Approximate values: calculated results with some random noise added.

The value we adopt for the approximate HSE06 hybrid DFT metastable E_CBM - E(+/0) of the N_O–N_O complex in hexagonal lanthanum sesquioxide (P-3m1) (remark: a level of N_O–N_O may be missing) is about 2.16 eV.
Method: approximate r2SCAN meta-GGA; property: E(interstitial in GaAs bulk) − E(main interface site); structure: the H interstitial at the interface between GaAs and the Ge(001) substrate (1.55×10¹⁴ atoms/cm²) (remark: another sort of site lies lower); value: about 0.42 eV.
For the segregation energy with respect to a bulk site for the indium dopant replacing silicon at site 1 of plane 1, next to 3 Ti, 2 Ge and 1 Si atoms, at the interface between Si0.5Ge0.5 and amorphous Ti0.62(Si,Ge)0.38 (sample 3), the approximate r2SCAN (VASP, unrelaxed, k points: 2) value is -1.13 eV.
The energy barrier for migration within the (0 0 1) plane for V_Al-mediated Y_Al diffusion in aluminium nitride (AlN) (P63mc, wurtzite, q = -3), according to approximate r2SCAN meta-GGA, is 2.98 eV.
Using approximate r2SCAN+rVV10 with HSE06 band edges, we find that the barrier height for electrons going from the bottom layer to the top layer for the LaOCl/MoSe2 vdW heterojunction is about 1.8 eV.
In the approximate r2SCAN meta-GGA description of the O interstitial at the interface between Si0.5Ge0.5 and the Si(110) substrate (1.19×10¹⁴ atoms/cm²) (remark: the alloy is an ordered stand-in), the shift in band alignment of Si0.5Ge0.5 with respect to silicon is about 0.01 eV.
In the case of V_O-mediated Cl_O diffusion in hafnium(IV) silicate (HfSiO4) (I41/amd, zircon-type, q = +1) (remark: At the highest saddle the closed shell isn't the lowest electronic state), the highest solute-jump saddle-point energy Esp from approximate r2SCAN meta-GGA is 3.51 eV.
For the C_O–Hf_In complex in bixbyite diindium trioxide (remark: C_O–Hf_In(+7) may not be converged), the approximate HSE06 hybrid DFT metastable E(7+/6+) - E_VBM is about 0.97 eV.
Approximate HSE06 hybrid DFT E(0/−) - E_VBM for Sr on La's site next to Zr on La's site in hexagonal La2O3 (P-3m1) (remark: the host may rearrange around Sr_La–Zr_La(-1)): about 4.65 eV.
For Ti on Si's site next to a vacancy of N in beta-Si3N4 (P63/m), the approximate HSE06 hybrid DFT E(0/−) - E_VBM is 2.91 eV.
The value we adopt for the approximate r2SCAN meta-GGA E(d = 2.52 Å) − E(nearest pair) for q = -1 (lowest found) of Al on C's site next to Ge on C's site in C (Fd-3m) is about -3.16 eV.
The approximate r2SCAN meta-GGA rigid work of separation for the crystalline Ti3W/HfSiO4 interface, with 2 interfacial O atoms per nm² (remark: a learned potential made the glass) is about 2.80 J m-2.
The approximate r2SCAN+rVV10 work of separation W_sep for Co2FeGa (100)/monoclinic Al2O3 (100) (remark: this method failed a lab check: work of separation) is 1.95 J m-2.
We report the approximate r2SCAN meta-GGA grain boundary segregation energy for the lowest-energy site for the Pt(Zn) alloy at 650 K as -0.32 eV.
